Machine-learning estimates, not calculations

According to surrogate HSE06, a nearest-neighbor pair of an O_i interstitial and Ga substituting for Al in wurtzite AlN has a pair binding energy at total charge +1 of 0 eV.

According to ML-predicted HSE06, W occupying one Hf site adjacent to the Mg_Hf substitutional defect in HfO2 in Pca21 has a stabilization energy of the pair in Mg_Hf(0) + W_Hf(+2) → Mg_Hf–W_Hf(+2) of 0.52 eV.